Predictions of a model fitted to DFT (not calculations):

[ML-DFT (r2SCAN)] Sb2Ni2Zn [P4/mbm]: interband ε2 (0.5 eV) = 65
[ML-DFT (r2SCAN)] ReSr6SbO5 [P21/m]: interband ε2 (0.5 eV) = 3.30
[ML-DFT (r2SCAN)] V4Ti2C5 [Imm2]: interband ε2 (0.5 eV) = 58
[ML-r2SCAN+rVV10] YAg15Te14 [Cmmm]: interband ε2 (0.5 eV) = 26.7
[ML-DFT (r2SCAN)] In4Sr7Ba3 [C2/m]: interband ε2 (0.5 eV) = 40.2
[ML-DFT (r2SCAN)] CrWTa2 [P4/mmm]: interband ε2 (0.5 eV) = 64
[ML-DFT (r2SCAN)] Ga3Sc [Immm]: interband ε2 (0.5 eV) = 53
[ML-DFT (r2SCAN)] Ca2Al3Zn3GaSn [P-4m2]: interband ε2 (0.5 eV) = 29.1
[ML-DFT (r2SCAN)] La3Mg2Pt3In [Amm2]: interband ε2 (0.5 eV) = 77
[ML-DFT (r2SCAN)] ScNi12Sn3 [P4/mmm]: interband ε2 (0.5 eV) = 55
[ML-DFT (r2SCAN)] Co4LaSi [P6/mmm]: interband ε2 (0.5 eV) = 68
[ML-DFT (r2SCAN)] Cu2Pd6Si [Fmmm]: interband ε2 (0.5 eV) = 56
[ML-r2SCAN+rVV10] LaSrSeO [R3m]: interband ε2 (0.5 eV) = 6.6
[ML-DFT (r2SCAN)] V3Al5 [I4/mmm]: interband ε2 (0.5 eV) = 48
[ML-DFT (r2SCAN)] Al2Cu2ZnNiTi2 [P-4m2]: interband ε2 (0.5 eV) = 23.2
[ML-DFT (r2SCAN)] Sr8Ca9Zn3Pt8 [C2/m]: interband ε2 (0.5 eV) = 58
[ML-DFT (r2SCAN)] NiTaP [P-62m]: interband ε2 (0.5 eV) = 63
[ML-DFT (r2SCAN)] Li3Er3SnGe2 [F-43m]: interband ε2 (0.5 eV) = 7.0
[ML-r2SCAN+rVV10] Sn3Pa2Y7LaTe7 [Pnnm]: interband ε2 (0.5 eV) = 26.6
[ML-DFT (r2SCAN)] RhBaSi [P4/nmm]: interband ε2 (0.5 eV) = 22.8
[ML-DFT (r2SCAN)] Au14Ga2Al6Y3Sr [P63/mmc]: interband ε2 (0.5 eV) = 100
[ML-DFT (r2SCAN)] Bi2Cu2Y [P4/mmm]: interband ε2 (0.5 eV) = 40.6
[ML-DFT (r2SCAN)] BaZrAs4Pt12 [C2/m]: interband ε2 (0.5 eV) = 63
[ML-DFT (r2SCAN)] AuIrBa4 [I4/mcm]: interband ε2 (0.5 eV) = 40.0